Estimates, from a fitted model

# ML-estimated rigidity [GPa]; ML-estimated thermal conductivity [W/(cm K)]; ML-estimated atomic volume Ω [Å³]; ML-estimated formation energy [eV atom⁻¹]; ML-estimated Young's modulus [GPa]
Nb₃.₅₃Si₃V₁.₄₇, 122, 0.180, 15.11, -0.68, 310
Ga₂Fe₃Ge₃O₁₂, 73, 0.0395, 10.49, -1.92, 190
Cu₆MgSiC₄, 55, 0.061, 11.63, 0.23, 140
Ce₀.₉₅Dy₀.₀₅, 12.9, 0.086, 33.0, -0.07, 33
GaPdF7 (P21), 31.7, 0.0350, 11.90, -2.05, 75
Fe0.71Co3.29, 78, 1.03, 11.30, -0.04, 200
Sr3RbBr7, 9.4, 0.0063, 34.5, -2.39, 24
Hf₀.₀₈Zr₀.₉₂N₀.₉₃₅, 161, 0.63, 12.10, -1.93, 390
Hf₀.₇Ti₀.₃N₀.₉₃₅, 171, 0.433, 11.11, -1.90, 420
Sr3Yb2O6, 56, 0.0295, 15.41, -3.44, 150
Ti₁₀Sn₇, 57, 0.0268, 19.12, -0.48, 150
EuS₀.₀₅Te₀.₉₅, 23.6, 0.0204, 35.3, -1.97, 58
Mg3Sb1.4925Zn0.4577Cd0.0398S0.01, 24.4, 0.0196, 24.8, -0.38, 61
TiCoCu, 64, 0.234, 12.83, -0.22, 180
Hf2MnCdO6, 71, 0.0279, 12.38, -2.97, 180
KBi, 8.0, 0.0420, 39.1, -0.44, 21